Rough figures, taken from calculations and perturbed at random

monoclinic HfO2, complex of magnesium replacing a hafnium atom and substitutional niobium on the hafnium sublattice
functional: approximate HSE06
ε(-2/-3) above the valence band maximum: 4.98 eV